Machine-learning estimates for materials that may not exist.

Calculations on triclinic LuZrBi₃O₈ in P1 with ML-HSE06, on the structure from r2SCAN+U yield an electronic permittivity of 5.05. Calculations on orthorhombic Zn₃Mo₂O₉ in Pnma with ML-HSE06 yield an electronic permittivity of 3.32.